Formula & Space group & Case & Theory & Remark & Result \\
\hline
amorphous 50MgO·39SiO$_2$·11TiO$_2$ & - & - & ML-r2SCAN & a learned potential made the glass & predicted bandgap with tail states 3.33 eV \\
BaCd2Sb2 & P-3m1 & - & ML-r2SCAN+rVV10, quasi-harmonic to first order & - & r²SCAN orientation-averaged coefficient of linear thermal expansion at 300 K 13.1 ppm/K \\
monolayer antimonene on Co(10-10) & - & - & ML-r2SCAN+rVV10 & - & unrelaxed work of adhesion 2.33 J/m2 \\
amorphous In$_{16}$Si$_{22}$Te$_{62}$ & - & - & ML-r2SCAN with HSE06's shift & a learned potential made the glass; this method failed a lab check & predicted Tauc band gap 1.10 eV \\
rhombohedral potassium mercury arsenide (K$_4$HgAs$_2$) & R$\bar{3}$m & - & ML-r2SCAN+rVV10 & - & modulus of rigidity 7.7 GPa \\
tetragonal Ca-Ag-Sn compound Ca$_2$AgSn (102) & P4/mmm & - & ML-r2SCAN+rVV10 & - & work function Φ 3.23 eV \\
P2$_1$/c Ba$_2$TiO$_4$(001) grown on R$\bar{3}$m GeSb$_2$Te$_4$(0001) & - & - & ML-r2SCAN+rVV10 with HSE06 band edges & - & valence band lineup (Ba$_2$TiO$_4$ measured from GeSb$_2$Te$_4$) -1.21 eV \\
orthorhombic gallium molybdenum arsenide (Ga$_{23}$Mo$_2$As$_{23}$) & Pmm2 & - & ML-r2SCAN & - & compression modulus 74 GPa \\
N-terminated Ti$_3$AlN(111) with a Tl(0001) overlayer & - & - & ML-r2SCAN+rVV10 & this method failed a lab check & ideal work of separation 1.27 J/m2 \\
amorphous 56.2Ta$_2$O$_5$·43.8GeO$_2$ & - & - & ML-r2SCAN & a learned potential made the glass & static k value 14.4 \\
Hf5Cu6Ag2Au2 & I4/mcm & (211) surface & ML-r2SCAN & - & E$_{surf}$ 1.86 J/m2 \\
rhombohedral MgGaCu$_3$B$_2$MoW & R$\bar{3}$m & - & ML-r2SCAN & - & compression modulus 171 GPa \\
tetragonal Sr$_2$ScO$_3$Cl & P$\bar{4}$2$_1$m & - & ML-r2SCAN & without LO-TO splitting & maximum zone-center phonon frequency (no LO-TO splitting) 636 cm^-1 \\
orthorhombic Mg-V-Pd compound MgVPd$_4$ & Pmmm & - & ML-r2SCAN & - & ρ(300 K) 22.4 μΩ·cm \\
hexagonal Y-Zn compound Y$_5$Zn$_3$ (11$\bar{2}$2) & P6$_3$/mcm & - & ML-r2SCAN & - & work function Φ 3.23 eV \\
Ni2VTe2Se & P21/m & - & ML-r2SCAN+rVV10 & - & formation energy -0.41 eV/atom \\
rhombohedral NbAl$_6$Ni$_3$Pd$_2$Rh$_2$ & R$\bar{3}$m & - & ML-r2SCAN+D4 & - & compression modulus 184 GPa \\
orthorhombic Ag$_2$Sn$_2$HgSe$_2$S$_4$ & I222 & - & ML-HSE06 & - & predicted band gap 1.32 eV \\
BaO-terminated BaZrO$_3$(001) with an Ag(111) overlayer & - & - & ML-r2SCAN+rVV10 with HSE06 band edges & - & barrier height Φ$_{Bn}$ 2.46 eV \\
trigonal yttrium gold oxide (YAuO$_2$) & P3m1 & Au$_{\mathrm{i}}$ & ML-HSE06 & further charges may be stable & charge-state transition level (0/+1) referenced to the VBM 2.05 eV \\
Cd2CuI6 & Ama2 & - & ML-r2SCAN & - & predicted band gap 0.42 eV \\
rhombohedral yttrium niobium oxide (Y$_3$NbO$_6$) & R$\bar{3}$ & (01$\bar{1}$2) slab & an ML model of the study of adsorption in HSE06+D4 (starting from r2SCAN's structures) & - & ΔE$_{ads}$ of H (HSE06-D4) -0.62 eV \\
tetragonal calcium gadolinium fluoride (CaGd$_2$F$_8$) & P4/mmm & - & ML-r2SCAN & - & hole effective mass 4.7 m_0 \\
monoclinic copper aluminum telluride (Cu$_{12}$Al$_{11}$Te) & Pm & - & ML-r2SCAN & - & predicted band gap 0.00 eV \\